Machine-learning estimates, not calculations

monoclinic HfO2, first-neighbour pair formed by a single Ca atom replacing Hf and the As-on-O substitution by ML-HSE06 → binding energy (positive if they attract) (between neutral defects) 3.78 eV